Surrogate-model predictions

Calculations on a rhenium–hafnium defect pair (ReGa–HfIn) in monoclinic InGaZnO4 (space group #10) (an ordered alloy) with ML-predicted hybrid DFT (HSE06) yield a pairing energy for (Hf_In–Re_Ga)^4+ formed from Hf_In^+ + Re_Ga^3+ (> 0 is attractive) of -0.68 eV.
With ML-estimated hybrid DFT (HSE06), we obtain for an iron–iron defect pair (FeAl–FeAl) in wurtzite AlN a pairing energy for Fermi level at the valence band maximum (> 0 is attractive) of -0.29 eV.
With surrogate hybrid DFT (HSE06), we obtain for a fluorine–selenium defect pair (F_i–Se_Si) in diamond cubic Si (space group #227) a pairing energy for Fermi level at the conduction band minimum (> 0 is attractive) of 0.84 eV.
With surrogate hybrid DFT (HSE06), we obtain for an oxygen–nickel defect pair (O_i–Ni_Ga) in beta-Ga2O3 (space group #12) a pairing energy for (Ni_Ga–O_i)^0 formed from Ni_Ga^0 + O_i^0 (> 0 is attractive) of 0.85 eV.
Calculations on a vacancy of O next to interstitial Co in bixbyite In2O3 (space group Ia-3) with ML-estimated hybrid DFT (HSE06) yield a pairing energy for (Va_O–Co_i)^+ formed from Va_O^+ + Co_i^+ + e⁻ (> 0 is attractive) of 0.37 eV.
Calculations on a silicon–scandium defect pair (SiHf–ScHf) in ferroelectric orthorhombic HfO2 with ML-estimated hybrid DFT (HSE06) yield a pairing energy for Fermi level at the conduction band minimum (> 0 is attractive) of -0.11 eV.
With ML-predicted hybrid DFT (HSE06), we obtain for a palladium–aluminum defect pair (PdC–AlSi) in 3C-SiC a pairing energy for (Al_Si–Pd_C)^2- formed from Al_Si^- + Pd_C^- (> 0 is attractive) of -0.16 eV.
With estimated hybrid DFT (HSE06), we obtain for Be on Al's site next to interstitial N in theta-Al2O3 (space group C2/m) a pairing energy for (Be_Al–N_i)^0 formed from Be_Al^- + N_i^+ (> 0 is attractive) of 1.46 eV.
With estimated hybrid DFT (HSE06), we obtain for an yttrium–magnesium defect pair (YW–MgW) in 2H-WS2 (space group #194) a pairing energy for (Mg_W–Y_W)^2- formed from Mg_W^- + Y_W^- (> 0 is attractive) of 0.57 eV.
With ML-estimated hybrid DFT (HSE06), we obtain for vanadium in an interstitial position adjacent to a fluorine-for-oxygen substitution in rock-salt MgO a pairing energy for (F_O–vanadium_i)^0 formed from F_O^+ + vanadium_i^0 + e⁻ (> 0 is attractive) of 0.77 eV.
Calculations on a carbon–selenium defect pair (C_i–Se_As) in zinc-blende GaAs with estimated hybrid DFT (HSE06) yield a pairing energy for neutral defects (> 0 is attractive) of 0.95 eV.
With ML-estimated hybrid DFT (HSE06), we obtain for a scandium–silver defect pair (ScZr–AgHf) in monoclinic HfZrO4 (space group #7) (an ordered alloy) a pairing energy for (Ag_Hf–Sc_Zr)^4- formed from Ag_Hf^3- + Sc_Zr^- (> 0 is attractive) of -0.32 eV.
Calculations on a sulfur–hafnium defect pair (SN–HfGa) in wurtzite GaN with ML-hybrid DFT (HSE06) yield a pairing energy for (Hf_Ga–S_N)^2+ formed from Hf_Ga^+ + S_N^+ (> 0 is attractive) of -0.75 eV.
With estimated hybrid DFT (HSE06), we obtain for a vacancy–yttrium defect pair (VN–YSi) in beta-Si3N4 a pairing energy for neutral defects (> 0 is attractive) of 4.76 eV.
With surrogate hybrid DFT (HSE06), we obtain for an indium–beryllium defect pair (InCd–BeCd) in cubic CdTe a pairing energy for Fermi level at the valence band maximum (> 0 is attractive) of 0.07 eV.
With estimated hybrid DFT (HSE06), we obtain for a chromium–sulfur defect pair (Cr_i–S_O) in wurtzite ZnO (space group #186) a pairing energy for (S_O–Cr_i)^0 formed from S_O^0 + Cr_i^0 (> 0 is attractive) of 0.09 eV.
Calculations on a cobalt–strontium defect pair (Co_i–Sr_Zr) in monoclinic ZrO2 with ML-hybrid DFT (HSE06) yield a pairing energy for Fermi level in the middle of the gap (> 0 is attractive) of 1.15 eV.
Calculations on a sodium–gallium defect pair (Na_i–Ga_C) in cubic C (space group #227) with estimated hybrid DFT (HSE06) yield a pairing energy for Fermi level at the valence band maximum (> 0 is attractive) of 0.76 eV.
Calculations on a phosphorus–carbon defect pair (PN–CB) in c-BN with ML-predicted hybrid DFT (HSE06) yield a pairing energy for (C_B–P_N)^+ formed from C_B^+ + P_N^0 (> 0 is attractive) of 0.72 eV.
Calculations on a potassium–strontium defect pair (K_i–Sr_Si) in alpha-quartz SiO2 with ML-predicted hybrid DFT (HSE06) yield a pairing energy for (Sr_Si–K_i)^0 formed from Sr_Si^- + K_i^+ (> 0 is attractive) of 1.99 eV.
Calculations on a hydrogen–copper defect pair (H_i–Cu_i) in 2H-WSe2 with estimated hybrid DFT (HSE06) yield a pairing energy for (Cu_i–H_i)^0 formed from Cu_i^0 + H_i^0 (> 0 is attractive) of 0.6 eV.
Calculations on an oxygen–carbon defect pair (OSi–CO) in hafnon (HfSiO4) with ML-estimated hybrid DFT (HSE06) yield a pairing energy for (C_O–O_Si)^6+ formed from C_O^6+ + O_Si^0 (> 0 is attractive) of 3.74 eV.
With ML-predicted hybrid DFT (HSE06), we obtain for a vacancy–vacancy defect pair (VAs–VAs) in CuAu-I ordered InGaAs2 (an ordered alloy) a pairing energy for (Va_As–Va_As)^+ formed from Va_As^+ + Va_As^+ + e⁻ (> 0 is attractive) of 0.15 eV.
With surrogate hybrid DFT (HSE06), we obtain for a vacant silicon site adjacent to a vanadium-for-silicon substitution in zinc-blende SiGe (an ordered alloy) a pairing energy for (vanadium_Si–Va_Si)^2- formed from vanadium_Si^- + Va_Si^- (> 0 is attractive) of 0.35 eV.